Surrogate-model predictions

formula, theory, remark, W_sep [J/m2]
ScGe(010)/TlI(111) stack, surrogate r2SCAN+rVV10, this method failed a lab check: work of separation, 0.58
Tl(0001)/Sr-terminated SrZrO3(010) (orthorhombic perovskite type), surrogate r2SCAN+rVV10, this method failed a lab check: a work of adhesion's change between two substrates, 0.6
P-3m1 TiTe2(0001) on Pnma GeSe(100), surrogate r2SCAN+rVV10, this method failed a lab check: work of separation, 0.34
Bi2GeO5(110)/SrCO3(100) stack, surrogate r2SCAN+rVV10, -, 0.77
NdZn(110)/Pd5B2(100) stack, surrogate r2SCAN+rVV10, -, 3.11
SnO2(100)/SiGe(110) stack, surrogate r2SCAN+rVV10, -, 2.39
Im-3m V(110) on Fm-3m NiSi2(110), surrogate r2SCAN+rVV10, -, 4.25
YMg(100)/Cu2SiS3(010) stack, surrogate r2SCAN+rVV10, this method failed a lab check: work of separation, 2.88
YGe(010)/YOF(01-12) stack, surrogate r2SCAN+rVV10, this method failed a lab check: work of separation, 1.06
Fm-3m PbTe(100) on Cmcm InBr(010), surrogate r2SCAN+rVV10, -, 0.36
Imm2 Cu2SnTe3(121) on P63/mmc Tc(10-11), surrogate r2SCAN+rVV10, -, 2.66
tetragonal MoO2(001)/BP(110) stack, surrogate r2SCAN+rVV10, this method failed a lab check: work of separation, 1.2